These calculated values have been blurred a little, so none is exact.

The table lists the approximate DFT (r2SCAN) energy for Si-site substitution in the third atomic layer of Si with respect to the main interfacial site for Sb_Si at the GaP/Si(001) heterointerface (impurity sheet density 1.69×10¹⁴ cm⁻²) as about 0.05 eV.
This section concerns Se in place of Sb at the interface of InAs on GaSb(001) (1.33×10¹⁴ per cm²), whose energy change on moving the impurity from the main interface site to the Sb site in the 7th atomic layer of GaSb in approximate DFT (r2SCAN) is 0.3 eV.
If approximate hybrid DFT (HSE06) is used for interstitial bromine at the interface of Si0.5Ge0.5 grown on (001)-oriented silicon (impurity sheet density 1.69×10¹⁴ cm⁻²) (remark: the alloy is an ordered stand-in), the resulting energy of the interstitial configuration at the interface, measured from the primary interface site is about 0.0 eV.
The approximate hybrid DFT (HSE06) number for the E_rel of an interstitial in the GaAs interior vs. the main interface site of AlAs on GaAs(001) with Cu incorporated interstitially at the interface (impurity sheet density 1.56×10¹⁴ cm⁻²) is about 0.16 eV.
The approximate DFT (r2SCAN) result for the ΔE (interstitial in Si bulk minus main interface site) of Br in an interfacial interstitial site of the Si-on-Si0.75Ge0.25(001) heterostructure (impurity sheet density 1.66×10¹⁴ cm⁻²) (remark: the alloy is an ordered stand-in) is 0.09 eV.
The substitutional impurity energy in the bulk of the germanium, referenced to the principal interfacial site for C in place of Ge or Si at the interface of Ge on Si(111) (1.95×10¹⁴ per cm²), according to approximate hybrid DFT (HSE06), is about 0.25 eV.
Q: What is the approximate DFT (r2SCAN) ΔE (substituting for Si in bulk Si0.75Ge0.25, relative to the main interface site) for As in place of Ge or Si at the interface of Si0.75Ge0.25 on Si(001) (1.69×10¹⁴ per cm²) (remark: the alloy is an ordered stand-in)? A: about 0.02 eV.
Turning to N replacing Ge or Si at the interface between Si0.5Ge0.5 and the Si(001) substrate (impurity sheet density 1.69×10¹⁴ cm⁻²) (remark: another sort of site lies lower; the alloy is an ordered stand-in), the approximate DFT (r2SCAN) site energy w.r.t. the main interface site (substitutional, 1st Si atomic layer) amounts to about 0.09 eV.
